Machine-learning estimates, not calculations

[ML-r2SCAN+rVV10] P63/mmc Zn(0001) on P6422 TaSi2(0001): work of separation = 2.2 J/m²
[ML-r2SCAN+rVV10] Nb₂C(100)/AgInSe₂(101) interface (remark: this method failed a lab check: work of separation): work of separation = 2.4 J/m²
[ML-r2SCAN+rVV10] NdGa₂(101̄2)/PtSi(100) interface: work of separation = 2.7 J/m²
[ML-r2SCAN+rVV10] W₂C(010)/LaZn₅(112̄1) interface: work of separation = 3.6 J/m²
[ML-r2SCAN+rVV10] InP(110)/MgO₂H₂(0001) interface: work of separation = 0.3 J/m²
[ML-r2SCAN+rVV10] LaPt₂(111)/Rh(111) interface: work of separation = 3.8 J/m²
[ML-r2SCAN+rVV10] LaGa₂(101̄1)/Pd₃Te₂(010) interface: work of separation = 2.2 J/m²
[ML-r2SCAN+rVV10] MgAg(110)/Li₂Te(111) interface (remark: this method failed a lab check: work of separation): work of separation = 0.5 J/m²